These calculated values have been blurred a little, so none is exact

Crystal & System & Functional & Ε(0/-1) measured down from the conduction band edge [eV] \\
\hline
α-GaN & C on N's site & approximate HSE06 & 2.65 \\